Formula	Symmetry	System	Functional	Remark	Result
Li2Ga2TeSe3	Pm	-	ML-r2SCAN+rVV10	-	predicted band gap 1.72 eV
B in Au at 750 K	-	-	ML-DFT (r2SCAN)	-	free energy of segregation to grain boundaries -0.22 eV
MgPSe2Te2Zn2	C2/m	at a temperature of 300 K	ML-r2SCAN+rVV10	-	isotopically pure lattice thermal conductivity 2.82 W/(m K)
W	Im-3m	selenium dissolved at low concentration	ML-DFT (r2SCAN)	-	heat of solution from its element 3.00 eV
GaAl on amorphous ZrO2	-	-	ML-DFT (r2SCAN)	a learned potential made the glass	unrelaxed work of separation 1.76 J/m²
Nb(110)/1L-α-In2Se3 (tetrahedral In down) junction	-	-	ML-r2SCAN+rVV10	-	unrelaxed work of separation 5.50 J/m²
HfO2–Al2O3 glass (85.1 mol% HfO2, 14.9 mol% Al2O3)	-	-	ML-DFT (r2SCAN)	a learned potential made the glass	static dielectric constant 16.7
SrMg3Zn8S12	Cmc21	(111) surface	ML-DFT (r2SCAN)	-	ionization potential 5.98 eV
NbAs4	P1	-	ML-r2SCAN+rVV10	-	predicted band gap 0.00 eV
KTa0.25Sb0.75O3/Ba0.5Pb0.5Hf0.25Ti0.75O3 heterojunction, pseudomorphic on SrTiO3(001)	-	-	an ML model of a dielectric-dependent hybrid+SOC	this method failed a lab check	hole barrier from the first layer into the second -1.57 eV
L12 NbRh3(100) contact on cubic CaS(100)	-	-	ML-r2SCAN+rVV10 with HSE06 band edges	this method failed a lab check	electron barrier 0.54 eV
AlCo4CuOsSi	P1	-	ML-DFT (r2SCAN)	-	energy of formation -0.16 eV per atom
Zr2W3Si4	P21/c	W and Zr on each other's sites, charge: 0	ML-DFT (r2SCAN)	-	energy to exchange two nearby atoms 1.33 eV
fluorite-type HgF2(111)/trigonal CaSb2O6(10-12) junction	-	-	ML-r2SCAN+rVV10	this method failed a lab check	work of separation 1.23 J/m²
CCdW2	P6_3/mmc	-	ML-r2SCAN, from the Fermi surface	-	mean plasma frequency 4.98 eV
Co5Ir13Mn2	P4/mmm	-	ML-DFT (r2SCAN)	-	resistivity at 300 K 23.9 μΩ cm
WO(P2O7)	C2/m	Ce on W's site	ML-hybrid DFT (HSE06)	further charges may be stable	transition level above valence band (0/-1) 1.58 eV
RbS2Sb	P-1	Ag substitutional on Sb (AgSb)	ML-r2SCAN+rVV10 with HSE06 band edges	further charges may be stable	transition level above valence band (0/-1) 0.93 eV
monolayer WSe2 on ZrC(100)	-	-	ML-r2SCAN+rVV10 with HSE06 band edges	this method failed a lab check	electron barrier 0.49 eV
Li5O8Si2V	P2_1	-	ML-r2SCAN+U	without LO-TO splitting	top optical phonon 991 cm⁻¹
TiPt5Zn4	P4/mmm	-	ML-DFT (r2SCAN)	-	predicted band gap 0.00 eV
(1 1 0)-oriented NbO4Y surface	I4_1/a	-	ML-DFT (r2SCAN)	-	ionization potential 6.79 eV
As3Pd2Pt8Te5	P1	-	ML-DFT (r2SCAN)	-	predicted band gap 0.00 eV
(1 0 -1)-oriented AgAuCl4 surface	C2/c	-	ML-DFT (r2SCAN)	-	surface energy 0.09 J/m²